Estimated by a model fitted to DFT

[ML-predicted HSE06] ZnO, Sc_int(+3), wurtzite: migration barrier = 1.19 eV